Surrogate-model predictions (not first-principles results)

Task: estimate the ML-DFT (r2SCAN) result for Sr2Mg3O5 (space group Pmmm).
Answer: hole effective mass mh* 1.54 mₑ

Task: estimate the ML-r²SCAN+rVV10 result for Ba2SiSe4 (space group Ama2).
Answer: hole effective mass mh* 1.49 mₑ